Machine-learning estimates for possibly hypothetical materials

When an InAs₀.₀₆₂₅P₀.₉₃₇₅/In₀.₉₃₇₅Al₀.₀₆₂₅P heterostructure, strained to In₀.₃₇₅Al₀.₆₂₅As (001) is calculated with ML-HSE06+SOC (remark: this method failed a lab check), the band offset VBM(InAs₀.₀₆₂₅P₀.₉₃₇₅) − VBM(In₀.₉₃₇₅Al₀.₀₆₂₅P) is 0.1 eV.

We ran ML-r²SCAN on a neutral V_O center in BaYMgPO₆ (P4₂/mmc, tetragonal) (O-rich) and found that its E_form is 5.9 eV.

We ran ML-r2SCAN with HSE06 band edges on the Mn₅Si₃/InGaAs₂(001) metal-semiconductor junction (remark: this method failed a lab check) and found that its electron barrier height is -0.1 eV.

We ran ML-r2SCAN+rVV10 with HSE06 band edges on NbRh₃(110) (Pm-3m) on an AlGaN₂(010) (Pmc2₁) [wurtzite (10-10)] substrate (remark: this method failed a lab check) and found that its electron barrier height is 2.1 eV.

When CdZnSeS (R3m, rhombohedral) is calculated with ML-HSE06 with spin-orbit coupling, the estimated band gap Eg is 1.9 eV.

We ran ML-r2SCAN with HSE06 band edges on a Baᵢ center in barium metasilicate (Pm-3m, cubic) (in the growth limit that most favours this defect) (remark: further charges may be stable) and found that its defect formation energy at mid-gap is 8.2 eV.

When AgWOF2 (P4/mmm) is calculated with ML-r2SCAN+U, the effective mass of electrons is 0.4 m_0.

We ran ML-r2SCAN+rVV10 on amorphous Hf71Ba29 oxynitride with 41% N (remark: a learned potential made the glass) and found that its dens. is 8.1 g/cc.